Predictions of a model fitted to DFT for possibly hypothetical materials:

Pr4NO3Cl3 (space group No. 186)
functional: ML-r2SCAN
vibrational free energy (50 K): 43.3 meV/atom

Ge3WN6 (space group No. 36)
functional: ML-r2SCAN
vibrational free energy (50 K): 84.3 meV/atom

RbCl (space group Cmcm)
functional: ML-r2SCAN+rVV10
vibrational free energy (50 K): 16.5 meV/atom

Mg9Sn3N2 (space group No. 164)
functional: ML-r2SCAN
vibrational free energy (50 K): 42.1 meV/atom